| formula | symmetry | theory | result |
|---|---|---|---|
| monoclinic Y6Sn3As2Se | C2/m | ML-r2SCAN+rVV10 | plasma frequency ωp 2.83 eV |
| orthorhombic iridium trisilicide (IrSi3) | Pmm2 | ML-r2SCAN+rVV10 | plasma frequency ωp 4.89 eV |
| rhombohedral Li2Hf3N4 | R-3m | ML-DFT-r2SCAN | plasma frequency ωp 4.44 eV |
| rhombohedral Cr4Ge2As3Ru6 | R-3m | ML-r2SCAN, from the Fermi surface | mean intraband plasma frequency 2.47 eV |